| formula | symmetry | method | ρλ product along the least favorable axis [×10⁻¹⁶ Ω m²] |
|---|---|---|---|
| GaAg$_3$ | Amm2, #38 | ML-DFT (r2SCAN) | 12.2 |
| Y2Zn5Al | Cmcm | ML-DFT (r2SCAN) | 32.5 |
| NiPd6Pt | P4/mmm | ML-DFT (r2SCAN) | 8.7 |
| Y6Cu6Ni4IrRh | Pmm2 | ML-DFT (r2SCAN) | 26.8 |